Values estimated by a neural network (not simulated directly).

compound & symmetry & functional & result \\
\hline
rhombohedral Ni$_{3}$O$_{2}$ & No. 166 & ML-r2SCAN+rVV10 & ΔE$_{f}$ -0.73 eV per atom \\
La$_{3}$In on top of InAlAs$_{2}$(110) & - & ML-DFT-r2SCAN & interfacial energy -1.94 J/m2 \\